Surrogate-model predictions

Calculations on P migration by the vacancy mechanism in HfO2 in Pca21 (polar orthorhombic, on O's site, paired with a vacancy of O, charge -1) with surrogate r2SCAN yield a migration barrier of 2.92 eV.